Surrogate-model predictions

beta-Si3N4 (space group P63/m), C on N's site next to Li on Si's site by ML-predicted HSE06 hybrid DFT (remark: shallow levels aren't counted) → (+/2+) CTL above the VBM 0.74 eV
corundum (aluminum(III) oxide), titanium atom occupying an aluminum lattice site complexed with manganese at an interstitial site (Ti_Al–Mn_i) by surrogate HSE06 hybrid DFT → binding energy Eb (neutral pair from neutral constituents, positive = bound) 1.05 eV
wurtzite aluminium nitride, arsenic atom occupying a nitrogen lattice site complexed with a nitrogen-site vacancy (As_N–V_N) by ML-estimated HSE06 hybrid DFT (remark: shallow levels aren't counted) → (-/0) CTL above the VBM 4.46 eV
3C-carborundum, V_Si-mediated Ni_Si diffusion, q = +2 by ML-predicted r2SCAN meta-GGA → migration barrier 5.68 eV
cubic indium monophosphide (space group F-43m), oxygen atom occupying a phosphorus lattice site complexed with iron at an interstitial site (O_P–Fe_i) by estimated HSE06 hybrid DFT (remark: shallow levels aren't counted) → (0/+) CTL below the CBM 0.34 eV
α-quartz germanium(IV) oxide, As_i diffusion, q = +5 by ML-estimated r2SCAN meta-GGA → migration barrier 1.52 eV
wurtzite gallium mononitride (space group P63mc), tantalum atom occupying a gallium lattice site complexed with an yttrium atom occupying a gallium lattice site (Ta_Ga–Y_Ga) by ML-predicted HSE06 hybrid DFT → binding energy Eb (Ta_Ga^2+ + Y_Ga^0 -> (Ta_Ga–Y_Ga)^2+, positive = bound) 0.19 eV
monoclinic hafnium(IV) oxide (space group P21/c), iodine atom occupying an oxygen lattice site complexed with a titanium atom occupying a hafnium lattice site (I_O–Ti_Hf) by estimated HSE06 hybrid DFT → binding energy Eb (I_O^7+ + Ti_Hf^0 -> (I_O–Ti_Hf)^7+, positive = bound) 1.06 eV
bixbyite scandium sesquioxide, V_Sc-mediated Ta_Sc diffusion, q = -1 by ML-r2SCAN meta-GGA → migration barrier 3.49 eV
HfSiO4 (space group I41/amd), Sn on Si's site next to a vacancy of Hf by surrogate HSE06 hybrid DFT (remark: shallow levels aren't counted) → (2-/0) CTL above the VBM 1.86 eV
c-elemental silicon, copper at an interstitial site complexed with hydrogen at an interstitial site (Cu_i–H_i) by estimated HSE06 hybrid DFT → binding energy Eb (Cu_i^+ + H_i^+ -> (Cu_i–H_i)^2+, positive = bound) -0.21 eV
wurtzite zinc monoxide, fluorine atom occupying an oxygen lattice site complexed with a nitrogen atom occupying an oxygen lattice site (F_O–N_O) by estimated HSE06 hybrid DFT → binding energy Eb (Fermi level at the valence band maximum, positive = bound) -1.25 eV
beta-Ga2O3 (space group C2/m), F on O's site next to interstitial N by ML-HSE06 hybrid DFT → binding energy Eb (neutral pair from neutral constituents, positive = bound) 2.41 eV
ordered ferroelectric Hf0.5Zr0.5O2, Mn_i diffusion, q = +2 by ML-predicted r2SCAN meta-GGA → migration barrier 2.43 eV
alpha-quartz SiO2 (space group P3221), Al on Si's site next to interstitial Li by estimated HSE06 hybrid DFT → binding energy Eb (neutral pair from neutral constituents, positive = bound) 7.39 eV
monoclinic zirconium(IV) oxide, germanium atom occupying a zirconium lattice site complexed with vanadium at an interstitial site by ML-HSE06 hybrid DFT → binding energy Eb (Ge_Zr^0 + vanadium_i^+ -> (Ge_Zr–vanadium_i)^+, positive = bound) 1.02 eV
rutile tin(IV) oxide, titanium atom occupying a tin lattice site complexed with an yttrium atom occupying a tin lattice site (Ti_Sn–Y_Sn) by estimated HSE06 hybrid DFT → binding energy Eb (Ti_Sn^0 + Y_Sn^0 -> (Ti_Sn–Y_Sn)^0, positive = bound) 0.58 eV
CuAu-type In0.5Ga0.5As, beryllium atom occupying a gallium lattice site complexed with a sodium atom occupying an indium lattice site (Be_Ga–Na_In), alloy with ordered site occupancy by surrogate HSE06 hybrid DFT (remark: shallow levels aren't counted) → (3-/2-) CTL below the CBM 0.01 eV
diamond-cubic germanium, sulfur at a substitutional site complexed with potassium at an interstitial site (S_Ge–K_i) by ML-predicted HSE06 hybrid DFT (remark: shallow levels aren't counted) → (0/+) CTL above the VBM 0.74 eV
molybdenite (moly disulfide) (space group P63/mmc), aluminum atom occupying a molybdenum lattice site complexed with nitrogen at an interstitial site (Al_Mo–N_i) by surrogate HSE06 hybrid DFT (remark: shallow levels aren't counted) → (-/0) CTL above the VBM 0.2 eV
cubic diindium trioxide, magnesium atom occupying an indium lattice site complexed with a tellurium atom occupying an oxygen lattice site (Mg_In–Te_O) by ML-estimated HSE06 hybrid DFT (remark: shallow levels aren't counted) → (-/+) CTL above the VBM 1.96 eV
cubic magnesium monoxide (MgO) (space group Fm-3m), gallium atom occupying a magnesium lattice site complexed with copper at an interstitial site (Ga_Mg–Cu_i) by ML-HSE06 hybrid DFT (remark: shallow levels aren't counted) → (2-/0) CTL above the VBM 6.25 eV
zircon-type ZrSiO4, Pd_i diffusion, q = 0 by surrogate r2SCAN meta-GGA → migration barrier 0.12 eV
WSe2 (space group P63/mmc), Mo migration by the interstitial mechanism, bulk 2H, charge 0 by estimated r2SCAN meta-GGA → migration barrier 1.55 eV